Estimated by a model fitted to DFT

Q: What does estimated r2SCAN+rVV10 give for Fm-3m Co(100) on Fm-3m SnTe(110) (remark: this method failed a lab check: work of separation)?
A: The work of separation is 2.11 J/m².